Estimates for ideal, clean interfaces

With ML-predicted r2SCAN+rVV10, we obtain for C2/m CuAl(10-1) on top of P-6m2 LiPd(0001) an interfacial work of separation of 3.24 J m⁻².
With ML-predicted r2SCAN+rVV10, we obtain for Fd-3m ZnAl2S4(110) on top of Pca21 HfO2(110) an interfacial work of separation of 1.13 J m⁻².
Calculations on Fm-3m Pb(100) on top of Pca21 HfO2(100) with ML-predicted r2SCAN+rVV10 (remark: this method failed a lab check: work of separation) yield an interfacial work of separation of 0.47 J m⁻².
With ML-predicted r2SCAN+rVV10, we obtain for Imma BaAg2(112) on top of R-3m Y2C(0001) an interfacial work of separation of 1.58 J m⁻².
Calculations on P63/mcm Zr5Si3(10-10) on Pnma LaGaO3(001) with ML-predicted r2SCAN+rVV10 (remark: this method failed a lab check: work of separation) yield an interfacial work of separation of 2.95 J m⁻².
Calculations on Pnnm InS(100) on top of Fm-3m BaO(100) with ML-predicted r2SCAN+rVV10 yield an interfacial work of separation of 0.7 J m⁻².
Calculations on P-4m2 InGaAs2(001) [zincblende (100)] on top of P4/nmm ThOTe(001) with ML-predicted r2SCAN+rVV10 yield an interfacial work of separation of 0.53 J m⁻².
Calculations on P63/mmc La(0001) on top of P6222 TaGe2(0001) with ML-predicted r2SCAN+rVV10 yield an interfacial work of separation of 2.81 J m⁻².
With ML-predicted r2SCAN+rVV10, we obtain for Pm-3m AuZn(111) on P4/nmm TaMoN(001) an interfacial work of separation of 1.5 J m⁻².
With ML-predicted r2SCAN+rVV10, we obtain for Pnma Sr2Ge(100) on top of Fm-3m BaTe(100) an interfacial work of separation of 0.72 J m⁻².
Calculations on Im-3m Fe(110) on top of Pnma SrRuO3(010) with ML-predicted r2SCAN+rVV10 yield an interfacial work of separation of 3.54 J m⁻².
Calculations on Pm-3m YbIn(111) on R-3m Bi2Se3(0001) with ML-predicted r2SCAN+rVV10 (remark: this method failed a lab check: work of separation) yield an interfacial work of separation of 0.98 J m⁻².
With ML-predicted r2SCAN+rVV10, we obtain for Cc Cu2SiSe3(010) on top of Fd-3m La2Hf2O7(110) an interfacial work of separation of 0.97 J m⁻².
With ML-predicted r2SCAN+rVV10, we obtain for I4/mcm CuAl2(110) on top of Cmcm YGe(010) an interfacial work of separation of 2.24 J m⁻².
With ML-predicted r2SCAN+rVV10, we obtain for P6/mmm TiB2(10-11) on top of P212121 Ag2SiO3(001) (remark: this method failed a lab check: work of separation) an interfacial work of separation of 2.68 J m⁻².
With ML-predicted r2SCAN+rVV10, we obtain for Fm-3m Co2MnAl(100) on I-42m Cu2CdSnTe4(001) (remark: this method failed a lab check: work of separation) an interfacial work of separation of 1.98 J m⁻².
Calculations on P63/mmc MoTe2(0001) on top of P-4m2 InGaSb2(001) [zincblende (100)] with ML-predicted r2SCAN+rVV10 yield an interfacial work of separation of 0.32 J m⁻².
Calculations on RuAl(110) on ZrN(001) (rock salt structure) with ML-predicted r2SCAN+rVV10 (remark: this method has passed no lab check, and failed one on pairs that react) yield an interfacial work of separation of 3.02 J m⁻².
With ML-predicted r2SCAN+rVV10, we obtain for Pmc21 AlGaN2(110) [wurtzite (10-10)] on top of Fddd Ag2SeO4(001) an interfacial work of separation of 2.09 J m⁻².
With ML-predicted r2SCAN+rVV10, we obtain for the CuZn(110)–W-terminated WC(0001) interface (remark: this method has passed no lab check, and failed one on pairs that react) an interfacial work of separation of 3.91 J m⁻².
With ML-predicted r2SCAN+rVV10, we obtain for I4/mmm ZrH2(101) on top of P6/mmm YB2(10-10) an interfacial work of separation of 3.8 J m⁻².
With ML-predicted r2SCAN+rVV10, we obtain for F-43m ZnSe(110) on Pnna BiTaO4(010) an interfacial work of separation of 0.37 J m⁻².
Calculations on the Be(0001)–CaWO4(001) interface with ML-predicted r2SCAN+rVV10 (remark: this method failed a lab check: a work of adhesion's change between two substrates) yield an interfacial work of separation of 0.46 J m⁻².
Calculations on P-4m2 HgCdTe2(112) [zincblende (110)] on top of I-42m Cu2CdSnTe4(001) with ML-predicted r2SCAN+rVV10 yield an interfacial work of separation of 0.3 J m⁻².
With ML-predicted r2SCAN+rVV10, we obtain for Pm-3m TiIr3(100) on R-3m Ba3V2O8(01-12) (remark: this method failed a lab check: work of separation) an interfacial work of separation of 1.21 J m⁻².
Calculations on P6/mmm SrAg5(0001) on top of Fm-3m Ir(111) with ML-predicted r2SCAN+rVV10 yield an interfacial work of separation of 3.16 J m⁻².
Calculations on I41/amd Sn(110) on top of I4/mmm Hf3Te2(001) with ML-predicted r2SCAN+rVV10 yield an interfacial work of separation of 0.41 J m⁻².
With ML-predicted r2SCAN+rVV10, we obtain for P63/mmc Cd(10-11) on top of Cmc21 Sr2Nb2O7(010) (remark: this method failed a lab check: work of separation) an interfacial work of separation of 0.46 J m⁻².
With ML-predicted r2SCAN+rVV10, we obtain for P-62m Pd2Si(0001) on top of I4/mmm Ca4As2O(001) (remark: this method failed a lab check: work of separation) an interfacial work of separation of 1.46 J m⁻².
Calculations on Ibam SiSe2(110) on Fm-3m BaO(100) with ML-predicted r2SCAN+rVV10 yield an interfacial work of separation of 0.26 J m⁻².
Calculations on P63/mmc Ta2AlC(0001) on I4/mmm TaNi2(112) with ML-predicted r2SCAN+rVV10 yield an interfacial work of separation of 5.26 J m⁻².
With ML-predicted r2SCAN+rVV10, we obtain for the Mg(0001)–NbSi2(11−21) interface (remark: this method has passed no lab check, and failed one on pairs that react) an interfacial work of separation of 2 J m⁻².